A fitted model's guesses for known or invented materials:

Formula	Symmetry	Case	Functional	Remark	Transition level above valence band (0/-1) [eV]
AgMg2AlTe4	I-42m, no. 121	N_Te	ML-r²SCAN+rVV10 with HSE06 band edges	further charges may be stable	0.24
CaLaAgSeS2	Pmc2_1, no. 26	S_Se	ML-r²SCAN+rVV10 with HSE06 band edges	further charges may be stable	2.25
Ag2CdGeTe2Se2	C2, no. 5	V_Cd	ML-r²SCAN+rVV10 with HSE06 band edges	further charges may be stable	0.10
Ba8Bi15NbO48	P312, no. 149	V_O	ML-HSE06	further charges may be stable	2.44
Zr2N2Se	P6_3/mmc, no. 194	Al_Zr	ML-HSE06	further charges may be stable	0.01
Mg2GeTe4	Pnma, no. 62	Ge_Te	ML-r²SCAN with HSE06 band edges	further charges may be stable	0.89
MgTa2V2CuO12	I-4, no. 82	v_V	ML-r²SCAN with HSE06 band edges	further charges may be stable	1.70
IrF3	R-3c, no. 167	Ag_i	ML-HSE06	further charges may be stable	2.62
ZnInAsTe	R3m, no. 160	F_Te	ML-HSE06	further charges may be stable	0.92
HgGa2Se2	R-3m	interstitial Ga	ML-HSE06	further charges may be stable	1.54
La2FeSi3B3O15	P63	Sc on Si's site	ML-r²SCAN with HSE06 band edges	further charges may be stable	1.20
InSb2S4Cl	C2/m	Mn on In's site	ML-DD-RSH-CAM	further charges may be stable	0.64
Ce3GaO6	Cmc2_1, no. 36	Mg_Ga	ML-DD-RSH-CAM	further charges may be stable	1.66
RhSbS3	Pnma	Al on Rh's site	ML-r²SCAN with HSE06 band edges	further charges may be stable	1.31
VCu2Si2Se6	P-1, no. 2	v_V	ML-r²SCAN with HSE06 band edges	further charges may be stable	0.45
Zn2SnO4	P4_122, no. 91	As_O	ML-r²SCAN with HSE06 band edges	further charges may be stable	2.57
Ba2Sb2O7	Imma	Si on Sb's site	ML-r²SCAN with HSE06 band edges	further charges may be stable	1.25
Na3H9Os4O20	C2, no. 5	Ni_Na	ML-r²SCAN	further charges may be stable	2.18
BaCaS2	P-3m1	N on S's site	ML-r²SCAN+rVV10 with HSE06 band edges	further charges may be stable	1.64
ordered In0.5Al0.5As	P-4m2, no. 115	Fe_In	ML-r²SCAN+rVV10 with HSE06 band edges	further charges may be stable	0.81
Cu2ZnSiO4	Pmn21	Cu on Zn's site	ML-HSE06	further charges may be stable	0.82
CdBeTe2	I-42d, no. 122	In_Cd	ML-r²SCAN+rVV10 with HSE06 band edges	further charges may be stable	1.92
CdZnS2	P-4m2	C on S's site	ML-r²SCAN with HSE06 band edges	further charges may be stable	1.34
LiAlTe2	I-42d	F on Te's site	ML-r²SCAN+rVV10 with HSE06 band edges	further charges may be stable	1.78